Surrogate-model predictions

{"compound": "anatase (titanium dioxide)", "system": "(W_Ti–I_O) defect complex", "method": "surrogate HSE06", "remark": "shallow levels aren't counted", "transition level above valence band (+2/+1) [eV]": 3.28}
{"compound": "HfZrO4", "space_group": "Pc", "system": "Sr on Hf's site next to interstitial K, an ordered alloy", "method": "ML-HSE06", "remark": "shallow levels aren't counted", "transition level above valence band (+2/+1) [eV]": 0.55}
{"compound": "sapphire (alumina)", "system": "(K_i–Sr_Al) defect complex", "method": "ML-predicted HSE06", "remark": "shallow levels aren't counted", "transition level above valence band (+2/+1) [eV]": 0.53}
{"compound": "α-quartz germanium dioxide", "system": "(C_i–W_Ge) defect complex", "method": "ML-estimated HSE06", "remark": "shallow levels aren't counted", "transition level above valence band (0/-1) [eV]": 4.8}
{"compound": "beta-silicon nitride", "system": "(P_Si–Ge_Si) defect complex", "method": "ML-predicted HSE06", "remark": "shallow levels aren't counted", "transition level above valence band (+1/-1) [eV]": 3.9}
{"compound": "c-boron nitride", "system": "vanadium at an interstitial site adjacent to Co at an interstitial site", "method": "ML-HSE06", "remark": "shallow levels aren't counted", "transition level above valence band (+1/0) [eV]": 4.12}
{"compound": "α-quartz silica", "system": "(Si_i–Na_Si) defect complex", "method": "ML-HSE06", "remark": "shallow levels aren't counted", "transition level above valence band (+1/0) [eV]": 3.53}
{"compound": "cubic indium oxide", "system": "(C_i–Ca_In) defect complex", "method": "ML-estimated HSE06", "remark": "shallow levels aren't counted", "transition level above valence band (+3/+1) [eV]": 2.36}
{"compound": "monoclinic zirconia", "space_group": "P2_1/c", "system": "(C_Zr–Ba_Zr) defect complex", "method": "estimated HSE06", "remark": "shallow levels aren't counted", "transition level above valence band (0/-2) [eV]": 1.94}
{"compound": "4H-silicon carbide", "space_group": "P6_3mc", "system": "(v_C–Si_C) defect complex", "method": "estimated HSE06", "remark": "shallow levels aren't counted", "transition level above valence band (0/-1) [eV]": 2.55}
{"compound": "wurtzite AlN", "space_group": "P63mc", "system": "Ag on Al's site next to Fe on Al's site", "method": "ML-HSE06", "remark": "shallow levels aren't counted", "transition level above valence band (-2/-3) [eV]": 4.51}
{"compound": "wurtzite gallium nitride", "space_group": "P6_3mc", "system": "(v_Ga–Si_Ga) defect complex", "method": "ML-predicted HSE06", "remark": "shallow levels aren't counted", "transition level above valence band (0/-1) [eV]": 1.49}